These calculated values have been blurred a little, so none is exact.

Note on Si<sub>0.5</sub>Ge<sub>0.5</sub> on (001) Si with Sn substitution for either Ge or Si at the interface (1.69×10¹⁴ per cm²) (remark: the alloy is an ordered stand-in): change in the band offsets of Si<sub>0.5</sub>Ge<sub>0.5</sub> relative to Si with approximate HSE06 is about 0.01 eV.
Q: What is the approximate HSE06+SOC change in electron Schottky barrier height for sample 11 of the contact of amorphous Ti<sub>0.50</sub>Si<sub>0.50</sub> on silicon with Si replaced by As at plane 4, site 2 (4 Si neighbours)? A: about -0.33 eV.
In this work, the binding energy (neutral pair from neutral constituents, energy released on pairing) for La on Sr's site next to Na on Sr's site in tetragonal SrTiO3 (I4/mcm) (remark: sensitive to the host's soft mode; the perfect host can distort, which the reference lacks) at the approximate HSE06 level is 3.00 eV.
What does approximate HSE06 give for the metastable (-2/-1) double acceptor level below the conduction band of a N–P defect pair (NS–PS) in 2H-MoS<sub>2</sub> (P6<sub>3</sub>/mmc) (remark: N_S–P_S(-2) has its parts in two layers)? 1.3 eV.
The approximate r²SCAN+rVV10 with HSE06 band edges data give the E<sub>v</sub>(Lu<sub>2</sub>Ti<sub>2</sub>O<sub>7</sub>) - E<sub>v</sub>(AlP) for AlP(110) covered by Lu<sub>2</sub>Ti<sub>2</sub>O<sub>7</sub>(110) as -1.17 eV.
Q: What is the approximate r²SCAN three-dimensional migration energy for Zn migration by the interstitial mechanism in Ge (Fd-3m, diamond-cubic, charge +2)? A: about 0.1 eV.
For R-3m SnSb2Te4(0001) on Fm-3m Li2Se(111), we find the approximate r²SCAN+rVV10 with HSE06 band edges E<sub>v</sub>(SnSb<sub>2</sub>Te<sub>4</sub>) - E<sub>v</sub>(Li<sub>2</sub>Se) to be 0.67 eV.
The value we adopt for the approximate HSE06 metastable (-1/0) acceptor level above the valence band of a Mg–vacancy defect pair (MgGa–VO) in beta-Ga<sub>2</sub>O<sub>3</sub> (C2/m) is about 2.70 eV.
Turning to an In<sub>0.1875</sub>Al<sub>0.3125</sub>Ga<sub>0.5</sub>As/AlAs<sub>1−x</sub>P<sub>x</sub> (x = 0.375) heterostructure, coherently strained to (001)-oriented GaAs, the approximate HSE06+SOC E<sub>v</sub>(In<sub>0.1875</sub>Al<sub>0.3125</sub>Ga<sub>0.5</sub>As) - E<sub>v</sub>(AlAs<sub>0.625</sub>P<sub>0.375</sub>) amounts to about 0.57 eV.
Using approximate r²SCAN (VASP, relaxed, force limit: 0.01), we find that the change in electron Schottky barrier height for C for Ge in the film (site 17, with 5 Ti, 1 Ge and 3 Si as neighbours) at a contact of amorphous Ti0.50(Si,Ge)0.50 on Si0.5Ge0.5, wide sample 3 is 0.04 eV.
The value we adopt for the approximate HSE06+SOC E<sub>c</sub>(In<sub>0.8125</sub>Ga<sub>0.1875</sub>As) - E<sub>c</sub>(In<sub>0.75</sub>Al<sub>0.25</sub>As) of an In<sub>x</sub>Al<sub>1−x</sub>As (x = 0.75)/In<sub>x</sub>Ga<sub>1−x</sub>As (x = 0.8125) heterostructure, coherently strained to (001)-oriented In<sub>0.8125</sub>Ga<sub>0.1875</sub>As is about -0.2 eV.
Approximate HSE06 predicts the (-2/-1) double acceptor level below the conduction band for Al on Si's site next to a vacancy of N in beta-Si3N4 (P63/m) to be about 1.88 eV.
The approximate HSE06 data give the metastable (0/+1) donor level above the valence band for an O–Sn defect pair (OP–SnIn) in ZB InP as about 0.5 eV.
Result for GaGeTe on PtSeTe, approximate r²SCAN+rVV10 with HSE06 band edges level, E<sub>c</sub>(GaGeTe) - E<sub>c</sub>(PtSeTe): -0.26 eV.
In approximate HSE06, the (-1/0) acceptor level above the valence band associated with a Ga–Nb defect pair (GaTi–NbTi) in rutile (TiO<sub>2</sub>) (remark: sensitive to the host's soft mode) is about 3.47 eV.
